Surrogate-model predictions

* monoclinic Ga2O3, gallium–tantalum complex (Ga_i–Ta_Ga): surrogate HSE complex binding energy for (Ta_Ga-Ga_i)⁺¹ formed from Ta_Ga⁰ + Ga_i⁺¹ (positive if bound) 0.69 eV
* bixbyite In2O3, niobium–niobium complex (NbIn–NbIn): ML-estimated HSE complex binding energy for Fermi level in the middle of the gap (positive if bound) -1.1 eV
* ferroelectric orthorhombic HfO2, tungsten–carbon complex (WHf–CHf): estimated HSE complex binding energy for (C_Hf-W_Hf)⁻² formed from C_Hf⁻² + W_Hf⁰ (positive if bound) 0.79 eV